Estimates, from a fitted model

# ML-estimated band gap [electron volts]; ML-estimated Debye temperature Θ_D [kelvin]; ML-estimated Vickers hardness H_V [gigapascals]; ML-estimated thermal conductivity κ [W/mK]; ML-estimated linear thermal expansivity [10⁻⁶/K]
Ca₂ZnP₂ is 1.85 400 5.2 3.09 13.4
Sm2OS1.8Se0.2 (P21/c) is 2.80 300 4.5 1.84 10.8
Eu₄SCl₆ is 2.97 220 1.3 1.18 21.6
SrBi1.92Gd0.08O6 is 2.42 290 3.4 3.42 9.4
MoAu3S6Br3 is 1.50 150 1.2 1.12 20.5
Li2NbHgSe4 is 2.03 160 1.6 1.10 18.0
Ba₂ZrCu₂Te₅ is 0.66 190 1.7 0.69 16.5
LiGa₀.₈₄In₀.₁₆Te₂ is 1.94 190 1.9 3.01 10.5
RbAg₂AsS₃ is 2.28 170 1.0 0.309 22.6
K0.97Rb0.03BO2 is 5.87 330 2.9 2.16 25.0
La₀.₈Gd₀.₂Cl₃ is 6.20 230 1.1 1.09 21.3
ordered AlSb₀.₈As₀.₂ is 1.58 310 4.2 16.6 4.4
CsAlGeO₄ is 5.96 330 5.6 2.49 11.3
H₂CO₃ is 7.69 320 1.2 2.60 39.0
CsTb9(Hg2Se9)2 is 1.51 170 2.0 0.88 10.5
Rb₂AgI₂.₉₄F₀.₀₆ is 3.57 110 0.34 0.359 36.5
Cs₂Sn₂FBr₅ is 2.26 130 0.63 0.403 30.0
WI₄ is 0.76 110 1.1 1.34 23.7
Cs₂Se₄Zn₃ is 3.19 180 1.3 0.85 21.9
Ca₂MgN₂ is 2.44 510 6.2 4.84 12.5
Cd₀.₂Co₀.₈I₂ (P3̄m1) is 3.05 120 1.3 1.05 23.5
H₄AgCClN₂Se is 3.71 190 0.8 0.68 26.7
TmAs3H6O9 is 4.91 300 2.3 1.38 22.6
RuSb₂Se₄Cl (C2/m) is 0.86 180 1.2 1.11 17.3